| formula | space group | functional | minimum plasma energy ħω_p [eV] |
|---|---|---|---|
| Y3Ta2As2N4 | I4/mmm, No. 139 | ML-r2SCAN meta-GGA | 0.4 |
| Ba6NbRu2O15 | P2/m, No. 10 | ML-r2SCAN+U | 0.2 |
| CoNi3Ge3Ir14Pt7 | Pmma, No. 51 | ML-r2SCAN meta-GGA | 2.2 |
| Ag5InS6 | C2/m | ML-r2SCAN+rVV10 | 1.9 |
| Y3MgNi2Rh3 | I4mm, No. 107 | ML-r2SCAN meta-GGA | 2.9 |
| Ca2Zn3Mn4Al | Imm2, No. 44 | ML-r2SCAN meta-GGA | 1.8 |
| Y4PtGa | C2/c, No. 15 | ML-r2SCAN meta-GGA | 1.7 |
| La5Y4Ga | Pmc21, No. 26 | ML-r2SCAN meta-GGA | 1.2 |
| Pd21PtGe8Te6 | Cm, No. 8 | ML-r2SCAN meta-GGA | 1.7 |
| TiTa3Ga2N2 | P3m1, No. 156 | ML-r2SCAN meta-GGA | 2.4 |
| Sr3PdP4 | Immm, No. 71 | ML-r2SCAN meta-GGA | 0.8 |
| Au3GaBi2 | Imm2 | ML-r2SCAN meta-GGA | 5.7 |